Estimated by a model fitted to DFT

Within surrogate HSE06, the Na_Si-V_Si complex in beta-Si3N4 [P63/m] is found to have a binding energy (positive if they attract) (Fermi level at the valence band's top) of 3.42 eV. Within ML-predicted HSE06, the Sb_In-Sc_In pair in crystalline InGaZnO4, with Ga and Zn ordered in rows is found to have an association energy for Sb_In(+2) + Sc_In(0) → Sb_In–Sc_In(+2) of 0.08 eV.